hexagonal Nd2RhAl3 (#191) was studied in ML-r2SCAN, where its rigidity modulus equals 46.2 GPa.
tetragonal CaScZrIr2 (#119) was studied in ML-LDA, where its B0 equals 123 GPa.
crystalline AuNb on amorphous Al2O3 was studied in ML-r2SCAN (remark: a learned potential made the glass), where its unrelaxed W_sep equals 2.23 J/m².
Within ML-r2SCAN, rhombohedral Sr10Ta2Zn3Se3O15 (#160) (remark: without LO-TO splitting) is found to have a highest-frequency Γ mode without LO–TO splitting of 772 cm^-1.
a triclinic C17H15CuNO4(011) slab (#2) was studied in ML-r2SCAN, where its E_surf equals 0.07 J/m².
Within ML-r2SCAN+rVV10, ZrN (100)/monolayer InSe is found to have an unrelaxed work of adhesion of 1.70 J/m².
Within ML-r2SCAN+D3, amorphous As44Sb47Se9 (remark: a learned potential made the glass) is found to have an estimated band gap Eg excluding band-tail states of 1.07 eV.
Within ML-r2SCAN+rVV10, monoclinic C8H6Br2CuAs2 (#12) is found to have an effective hole mass of 7.6 m_e.